Learned estimates of DFT results

ML-DFT (r2SCAN) run on Y2Li2Se (R-3m) finished: plasma energy ħω_p = 2.75 eV
ML-DFT (r2SCAN) run on FeNi2AuN (P4/mmm) finished: plasma energy ħω_p = 3.17 eV
ML-DFT (r2SCAN) run on Y2Rh2Se (R-3m) finished: plasma energy ħω_p = 3.22 eV
ML-DFT (r2SCAN) run on Mg2Zn3In4Ga2As (Pmmm) finished: plasma energy ħω_p = 6.70 eV